Crystal, Symmetry, System, Method, Remark, Result
La2GaCoO6, P21, -, ML-r2SCANh, without LO-TO splitting, highest phonon wavenumber at q = 0 (without LO–TO splitting) 713 cm^-1
Y3HfPd5Pt3, P-6m2, -, ML-DFT-r2SCAN, -, bulk elastic modulus 146 GPa
film of MgBe2N2(0001) on Bi2S3(100), -, -, ML-r2SCAN+rVV10, this method failed a lab check, interface separation energy 0.34 J/m²
Si10F18N2O8Zn, P21/c, F vacancy, ML-DFT-HSE06, further charges may be stable, charge-state transition level (+/0) referenced to the VBM 3.43 eV
amorphous Ta0.47Ga0.31Hf0.13Si0.09O2.08, -, -, ML-r2SCAN+rVV10, a learned potential made the glass, formation energy per atom -2.83 eV per atom
GaN(10-10) covered by LaPt2, -, -, ML-r2SCAN with HSE06 band edges, this method failed a lab check, n-SBH 1.47 eV
CaGe(BO3)2, R-3, -, ML-DFT-r2SCAN, without LO-TO splitting, highest phonon wavenumber at q = 0 (without LO–TO splitting) 1250 cm^-1
Ta2N(0001)/Ba2ZnO3(001) Schottky contact, -, -, ML-r2SCAN+rVV10 with HSE06 band edges, this method failed a lab check, n-SBH 0.92 eV